Estimated by a model fitted to DFT

With ML-predicted HSE06, we obtain for a complex of Na in place of one Al atom and Sb on the Al site in θ-Al2O3 (space group C2/m) a stabilization energy of the pair in Na_Al(0) + Sb_Al(+2) → Na_Al–Sb_Al(+2) of 0.5 eV.

With surrogate HSE06, we obtain for a complex of Ag replacing a Ca atom and an O atom occupying a F site in fluorite CaF2 (remark: shallow levels aren't counted) a thermodynamic charge transition level (0/-1) from the valence band of 2.9 eV.

With surrogate HSE06, we obtain for the 0 state of vacancy-mediated Fe_Sn (V_Sn partner) in SnO2 (rutile) a long-range migration barrier of 3.4 eV.

With ML-HSE06, we obtain for the interstitial Pd atom in the +3 charge state in HfSiO4 (zircon-type) an activation energy for migration of 0.94 eV.

With ML-HSE06, we obtain for carbon migration by the vacancy mechanism in SnO (space group P4/nmm) (tetragonal, on O's site, paired with a vacancy of O, charge -2) a migration barrier of 2.12 eV.

With ML-predicted HSE06, we obtain for a nearest-neighbor pair of a Ni interstitial and Si at a Ge site in germanium a binding energy of the 0 complex of 0.1 eV.

With estimated hybrid DFT (HSE06), we obtain for a substitutional C impurity at the Al site adjacent to a vanadium interstitial in cubic AlAs (remark: shallow levels aren't counted) a trap level Et − Ev (0/−) of 1.96 eV.

Calculations on magnesium substituting for hafnium paired with a missing zirconium atom in HfZrO4 (space group Pc) (an ordered alloy) with surrogate HSE06 yield a complex binding energy with E_F at the host's own trapped hole's level of 1.09 eV.

Calculations on Sc at a site normally held by Zr immediately neighbouring Se on the O sublattice in monoclinic ZrO2 (space group P21/c) with surrogate HSE06 yield a binding energy (positive if they attract) (between neutral defects) of 1.47 eV.

Calculations on the Y-on-Al substitution adjacent to one As atom in place of a host N atom in wurtzite AlN (space group P63mc) with ML-predicted HSE06 yield a pair binding energy (As_N(0) + Y_Al(0) → As_N–Y_Al(0)) of -0.19 eV.

Calculations on a nearest-neighbor pair of zirconium on the silicon site and rhenium replacing a silicon atom in β-Si3N4 with ML-predicted HSE06 yield a binding energy (positive if they attract) (Re_Si(-1) + Zr_Si(-1) → Re_Si–Zr_Si(-2)) of 0.58 eV.

Calculations on substitutional Ti on the Hf site and the Cu_i defect on neighbouring sites in monoclinic HfO2 (space group P21/c) with ML-estimated HSE06 yield a complex binding energy with E_F at the host's own trapped hole's level of 0.32 eV.

Calculations on substitutional silver on the germanium sublattice paired with an As_Si substitution in SiGe, ordered as zinc blende (the real alloy is random) with ML-HSE06 (remark: shallow levels aren't counted) yield a thermodynamic charge transition level (0/-1) from the valence band of 0.59 eV.

With ML-estimated HSE06, we obtain for the nearest-neighbour configuration of Si substituting for S and the Se-on-S substitution in 2H-MoS2 (remark: shallow levels aren't counted) a 0/-1 level below the conduction band minimum of 0.64 eV.

Calculations on Si migration by the interstitial mechanism in YOF (space group R-3m) (rhombohedral, charge 0) with ML-estimated r2SCAN yield a migration barrier of 1.46 eV.

Calculations on mobile interstitial Co [+3] in La2O3 (space group P-3m1) (hexagonal) with surrogate HSE06 yield a long-range migration barrier of 1.4 eV.

With ML-HSE06, we obtain for a nearest-neighbor pair of a Fe_i interstitial and Ta on the Si site in 4H-SiC (space group P63mc) (remark: shallow levels aren't counted) a transition level below conduction band (+2/+1) of 1.82 eV.

With ML-HSE06, we obtain for a nearest-neighbor pair of Re at a Ga site and As substituting for N in wurtzite GaN (remark: shallow levels aren't counted) a transition level above valence band (+2/+1) of 1.6 eV.

Calculations on an indium atom occupying a zinc site next to an Y_Zn substitution in wurtzite ZnO with estimated HSE06 yield a complex binding energy for total charge +2 of -0.46 eV.

With estimated HSE06, we obtain for a complex of the Ba_B substitutional defect and N occupying one B site at nearest-neighbour separation in h-BN (space group P63/mmc) a binding energy of the pair in charge state -2 of 1.41 eV.

With surrogate HSE06, we obtain for Sc on Y's site next to interstitial Cl in cubic Y2O3 (space group Ia-3) a pair binding energy (Sc_Y(+1) + Cl_i(+1) → Sc_Y–Cl_i(+2)) of 0.41 eV.

With ML-HSE06, we obtain for an extra H atom between lattice sites with a single Mo atom replacing In as its nearest neighbour in bixbyite In2O3 (remark: shallow levels aren't counted) a transition level above valence band (+2/+1) of 2.59 eV.

Calculations on Au migration by the interstitial mechanism in C (space group Fd-3m) (diamond-cubic, charge 0) with estimated r2SCAN yield a migration barrier of 4.69 eV.

With estimated HSE06, we obtain for a single H interstitial with the Al_Cu substitutional defect as its nearest neighbour in Cu2O (space group Pn-3m) (remark: shallow levels aren't counted) a transition level for +2/+1 relative to the VBM of 0.08 eV.

With ML-predicted HSE06, we obtain for Ba on Sr's site next to interstitial H in tetragonal SrTiO3 a neutral complex dissociation energy of -0.19 eV.

With ML-predicted HSE06, we obtain for a C atom at an interstitial site beside Be at a Ga site in zinc-blende GaP a complex binding energy with E_F at mid-gap of 0.8 eV.

With ML-estimated HSE06, we obtain for Al on Zr's site next to Cl on O's site in zircon, ZrSiO4 a binding energy of the pair in charge state +2 of 1.06 eV.

With ML-estimated hybrid DFT (HSE06), we obtain for a complex of interstitial vanadium and silicon-site gallium in low quartz (silica) an E$_{b}$ (Ga$_\text{Si}^{-}$ + vanadium$_\text{i}^{-}$ ⇌ (Ga$_\text{Si}$-vanadium$_\text{i}$)$^{2-}$, > 0 is attractive) of -0.24 eV.

With estimated HSE06, we obtain for Ca on the Ga site paired with W on the In site in CuAu-I ordered InGaAs2 (an ordered alloy) a binding energy of the complex formed via Ca_Ga(-1) + W_In(+1) → Ca_Ga–W_In(0) of 0.41 eV.

With estimated HSE06, we obtain for a Zr_Zn substitution beside a silicon atom occupying a zinc site in zinc-blende ZnS (remark: shallow levels aren't counted) a ε(+2/0) − E_V of 2.38 eV.

With ML-HSE06, we obtain for Ga on P's site next to Mg on In's site in zinc-blende InP (remark: shallow levels aren't counted) a transition level for -1/-2 relative to the VBM of 1.29 eV.

With ML-predicted r2SCAN, we obtain for C(i) in the -2 charge state in rock-salt MgO a long-range migration barrier of 2.17 eV.